Bear in mind that TlI0.95Mg0.05 has an ML-estimated band gap E_g of 3.0 eV.

Bear in mind that SrSc2Sb0.16Te3.84 (Pnma) has an ML-estimated band gap E_g of 0.52 eV.